Machine-learning estimates, not calculations

Within ML-estimated r2SCAN, Fe in interstitial configuration in the 0 charge state in ZnO (wurtzite) is found to have a diffusion barrier of 0.64 eV.
Cl migration by the interstitial mechanism in HfSiO4 [I41/amd] (zircon-type, charge +3) was studied in ML-estimated r2SCAN, where its migration energy equals 1.16 eV.
Ga substituting N and migrating via a N vacancy in the +1 charge state in wurtzite AlN was studied in ML-estimated r2SCAN, where its hopping barrier for long-range diffusion equals 4.29 eV.
Na_Si–V_Si pair carrying total charge +1 in Si (diamond-cubic) was studied in surrogate r2SCAN, where its migration energy equals 1.97 eV.
N(i)^+3 in LaAlO3 (rhombohedral) was studied in estimated r2SCAN, where its migration barrier equals 1.04 eV.
Se atom at an interstitial site [0] in LiTaO3 [R3c] (rhombohedral) was studied in ML-r2SCAN, where its migration energy equals 0.84 eV.
Within ML-r2SCAN, chromium hopping via vacancies in TiN [Fm-3m] (rock-salt, on N's site, paired with a vacancy of N) is found to have a kinetic barrier to long-range diffusion of 3.86 eV.
Within ML-HSE06, Ru(i)(+2) in BN (hexagonal) is found to have a migration barrier of 0.71 eV.
Within estimated r2SCAN, W(i) [+4] in YF3 [Pnma] (orthorhombic) is found to have a hopping barrier for long-range diffusion of 2.11 eV.
Within surrogate r2SCAN, N_int^+1 in Al2O3 (θ-phase) is found to have a hopping barrier for long-range diffusion of 1.52 eV.
Interstitial vanadium diffusion in N4Si3 [P63/m] (β-phase, charge state +1) was studied in estimated r2SCAN meta-GGA, where its migration barrier equals 0.56 eV.
Hf migration by the interstitial mechanism in ZnTe [F-43m] (zinc-blende, charge +3) was studied in estimated HSE06, where its energy barrier for diffusion (excluding formation) equals 1.69 eV.
Vacancy-mediated nitrogen diffusion in HfO2 [Pca21] (polar orthorhombic, on O's site, paired with a vacancy of O, charge -1) was studied in surrogate r2SCAN, where its long-range migration barrier equals 2.74 eV.
Within surrogate r2SCAN, vacancy-mediated Br_O (V_O partner), q = +1 in SnO2 (rutile) is found to have a long-range migration barrier of 2.95 eV.
Within ML-predicted HSE06, C(P) diffusing via V(P) in the +2 charge state in zinc-blende InP is found to have a migration barrier of 2.14 eV.
Mobile interstitial Zr carrying total charge +1 in zinc-blende BAs was studied in estimated r2SCAN, where its hopping barrier for long-range diffusion equals 3.01 eV.
In_i(+1) in SiC (3C) was studied in ML-estimated HSE06, where its migration energy equals 2.28 eV.
Within estimated r2SCAN, the +3 state of interstitial Ta atoms in In2O3 [Ia-3] (bixbyite) is found to have an activation energy for migration of 1.81 eV.
The N_Te–V_Te complex with charge +1 in CdTe [F-43m] (zinc-blende) was studied in ML-r2SCAN, where its migration enthalpy equals 1.48 eV.
N_S with a neighbouring V_S in the -1 charge state in ZnS [F-43m] (zinc-blende) was studied in surrogate r2SCAN, where its migration energy equals 2.63 eV.
Within estimated HSE06, Ga migration by the vacancy mechanism in Ge [Fd-3m] (diamond-cubic, on Ge's site, paired with a vacancy of Ge, charge -1) is found to have a kinetic barrier to long-range diffusion of 1 eV.
Migration of interstitial barium in ZrO2 [P42/nmc] (tetragonal, charge +2) was studied in estimated r2SCAN, where its kinetic barrier to long-range diffusion equals 1.82 eV.
Te_i(+6) in rhombohedral YOF was studied in ML-estimated HSE06, where its diffusion barrier equals 3.13 eV.
Within surrogate r2SCAN, interstitial Cl atoms [-1] in Y2O3 (bixbyite) is found to have a migration enthalpy of 1.62 eV.